These calculated values have been blurred a little, so none is exact

Within approximate hybrid DFT (HSE06), the (Te_Si–In_Si) defect complex in Si is found to have a pair binding energy (isolated defects minus complex) for (In_Si–Te_Si)× formed from In_Si′ + Te_Si• of 0.81 eV.

Be on Al's site next to Zn on Al's site in wurtzite AlN [P63mc] was studied in approximate hybrid DFT (HSE06), where its acceptor level (0/-) above E_v equals 0.94 eV.